Formula & Space group & System & Theory & Result \\
\hline
Cr4CoNiO8 & Amm2 & - & ML-r2SCAN+U & m_e* 3.2 mₑ \\
BiLa2Te & R-3m & neutral tellurium-site vacancy (VTe), Te-rich & ML-r2SCAN+rVV10 & E_f 4.70 eV \\